Estimated by a model fitted to DFT

Task: estimate the surrogate r2SCAN result for diffusing Ag interstitials, q = +1 in Cu2O (cuprite).
Answer: migration barrier 0.42 eV